ML estimates:

ordered CdTe<sub>0.75</sub>S<sub>0.25</sub> (space group No. 215), Cd vacancy migration, ion charge: 2, path: the easiest | ML-HSE06 on a learned potential's paths | migration energy barrier: 0.83 eV
Na<sub>4</sub>Ta<sub>3</sub>NbO<sub>12</sub> (space group No. 146), Na vacancy migration, ion charge: 1, path: the easiest | ML-r²SCAN on a learned potential's paths | migration energy barrier: 1.20 eV
ordered ZnTe<sub>0.25</sub>S<sub>0.75</sub> (space group No. 215), Zn<sub>i</sub> diffusion, ion charge: 2, path: the easiest | ML-r²SCAN on a learned potential's paths | migration energy barrier: 0.46 eV
ZnTa2O6 (space group C2/c), Zn migration by the vacancy mechanism, charge: 2, path: the easiest | ML-HSE06 on a learned potential's paths | migration energy barrier: 1.23 eV
La<sub>2</sub>Se<sub>2</sub>S (space group No. 166), S vacancy migration, ion charge: -2, path: the easiest | ML-HSE06 on a learned potential's paths | migration energy barrier: 1.45 eV
LiAlGa (space group No. 129), Al<sub>i</sub> diffusion, path: the easiest | ML-r²SCAN on a learned potential's paths | migration energy barrier: 0.41 eV
Ba<sub>8</sub>ZnGe<sub>2</sub> (space group No. 12), Ge vacancy migration, path: the easiest | ML-r²SCAN on a learned potential's paths | migration energy barrier: 1.63 eV
Ca<sub>3</sub>Al<sub>2</sub>S<sub>6</sub> (space group No. 139), Ca vacancy migration, ion charge: 2, path: the easiest | ML-HSE06 on a learned potential's paths | migration energy barrier: 0.62 eV